Estimates from a network trained on simulations for known or invented materials (not simulated directly)

ML-r²SCAN+rVV10 predicts that Ag$_3$YSe$_3$ (silver yttrium selenide) in R$\bar{3}$ has an A$_U$ of 0.46.